Estimates for ideal, clean interfaces

{"compound": "P63/mmc Ti2AlN(0001) on I-4 Ti3Ge(101)", "method": "surrogate r²SCAN+rVV10", "work of interfacial separation [J/m²]": 4.06}